Approximate values from a learned model for materials that may not exist.

- cubic Rh3Al7 (110) surface in Im-3m: ML-r²SCAN E_surf 1.4 J/m²
- LaPO4 in I41/a, (001) surface: ML-r²SCAN E_surf 0.7 J/m²
- Ac3RuO in Cmcm, (001) surface: ML-LDA E_surf 0.7 J/m²
- orthorhombic Cr2MnFe (010) surface in Pmmm: ML-r²SCAN E_surf 2.3 J/m²
- triclinic Y4Zr3O12 (1-10) surface in P-1: ML-r²SCAN E_surf 1.1 J/m²
- rhombohedral BaSnSb2S6 (10-11) surface in R-3: ML-r²SCAN+rVV10 E_surf 0.3 J/m²
- hexagonal LaPdGe (21-31) surface in P-62m: ML-r²SCAN E_surf 1.1 J/m²
- tetragonal InSc2Sb3 (116) surface in P-4m2: ML-r²SCAN+rVV10 E_surf 0.8 J/m²
- hexagonal Zr5Si3 (11-22) surface in P6_3/mcm: ML-r²SCAN E_surf 2.0 J/m²
- tetragonal In2ZnGa (100) surface in P4/mmm: ML-r²SCAN E_surf 0.4 J/m²
- monoclinic Ga2Si2O7 (20-1) surface in C2/m: ML-r²SCAN E_surf 1.0 J/m²
- monoclinic Sr6Cl3O4F (20-3) surface in C2/m: ML-r²SCAN E_surf 0.4 J/m²